Learned estimates of DFT results for possibly hypothetical materials (not calculations).

Compound; Functional; Remark; Electron injection barrier [eV]
CaSi on a β-Ga2O3(010) substrate; ML-r2SCAN with HSE06 band edges; this method failed a lab check; 0.0